Surrogate-model predictions

- monoclinic HfO2, interstitial Co next to a single Zr atom replacing Hf: surrogate HSE06 binding energy of the complex formed via Zr_Hf(0) + Co_i(+2) → Zr_Hf–Co_i(+2) 0.01 eV